Formula  Theory  Energy per unit interface area [J m⁻²]
CuAl2/6H-SiC(000-1) Schottky contact  ML-r²SCAN  1.61
Zr2Ni on GaN(000-1)  ML-r²SCAN  -1.82
Ni4B3/α-Ga2O3(11-20) Schottky contact  ML-r²SCAN  0.96
HfAl3/α-Ga2O3(0001) Schottky contact  ML-r²SCAN  -3.27
VIr3 on Si(001), with segregated B  ML-r²SCAN  0.05
ZrIr2/Ge(110) Schottky contact  ML-r²SCAN  0.60
Nb2Se3 on Si(001), with segregated Li  ML-r²SCAN  0.76
W5Si3/InAlP2(110) Schottky contact  ML-r²SCAN  1.56